monolayer GeS on Mo(111)
functional: ML-r2SCAN+rVV10 with HSE06 band edges
remark: this method failed a lab check
electron barrier: 1.08 eV

monolayer PbI2 on Cu(111)
functional: ML-r2SCAN+rVV10 with HSE06 band edges
remark: this method failed a lab check
electron barrier: -0.14 eV

MoSe2 monolayer in contact with Ag(111)
functional: ML-r2SCAN+rVV10 with HSE06 band edges
remark: this method failed a lab check
electron barrier: 0.46 eV

HfSe2 monolayer in contact with Cr(110)
functional: ML-r2SCAN+rVV10 with HSE06 band edges
remark: this method failed a lab check
electron barrier: 0.30 eV

monolayer ZrNCl on Nb(110)
functional: ML-r2SCAN+rVV10 with HSE06 band edges
remark: this method failed a lab check
electron barrier: -0.15 eV

monolayer TiS3 on Cu3Au(111)
functional: ML-r2SCAN+rVV10 with HSE06 band edges
remark: this method failed a lab check
electron barrier: 0.19 eV

monolayer BiOCl on VSe2
functional: ML-r2SCAN+rVV10 with HSE06 band edges
remark: this method failed a lab check
electron barrier: 0.55 eV

BiOI monolayer in contact with graphite
functional: ML-r2SCAN+rVV10 with HSE06 band edges
remark: this method failed a lab check
electron barrier: -0.15 eV

monolayer InSe on Ni(100)
functional: ML-r2SCAN+rVV10 with HSE06 band edges
remark: this method failed a lab check
electron barrier: 0.58 eV

WSe2 monolayer in contact with Mo(111)
functional: ML-r2SCAN+rVV10 with HSE06 band edges
remark: this method failed a lab check
electron barrier: 0.68 eV

Bi2Te3 monolayer in contact with Hf(0001)
functional: ML-r2SCAN+rVV10 with HSE06 band edges
remark: this method failed a lab check
electron barrier: -0.67 eV

monolayer α-In2Se3 (tetrahedral In down) on NiSi2(111)
functional: ML-r2SCAN+rVV10 with HSE06 band edges
remark: this method failed a lab check
electron barrier: 0.51 eV